Estimated by a model fitted to DFT

Compound	Symmetry	Case	Functional	Remark	Result
monoclinic HfO2	P21/c	Ba on Hf's site next to Mn on Hf's site	estimated DFT-HSE06	shallow levels aren't counted	charge-state transition level (-2/-3) under the CBM 3.31 eV
monoclinic ZrO2	P21/c	complex of nitrogen in an interstitial position and copper in an interstitial position	ML-predicted DFT-HSE06	shallow levels aren't counted	charge-state transition level (+5/+4) under the CBM 4.59 eV